Estimates, from a fitted model

Table. ML-estimated Debye characteristic temperature [kelvins].
Ga0.8Au0.2N: 456
Ir3Bi14: 119
Cr0.6Ru0.4: 457
SrCuAsHO5: 386
SiPrFe: 300
InAu2: 157
Fe0.8Pt0.2Se0.963: 213
MnGa4Ni2 [I4/mmm, no. 139]: 362
Ni4Sb8.29Sn3.71: 239
Er2.3Lu0.7Si4Pd4: 307
La0.7Gd0.3: 148
Ba8Tl4.4Si41.6: 333
SrSbPt: 210
Zn2Si: 413
RbZnCo3F12: 320
KMn4As3: 237
SrCu2As1.8Sb0.2: 238
ScAsRh: 294
CoGe4MoH8C2Br2: 227
Y2Pt0.095Ni1.805Sc: 238
NbPb3: 125
copper strontium tin selenide: 218
Sr3GeRhO6: 406
SrGe2Pt2 [I4/mmm, no. 139]: 205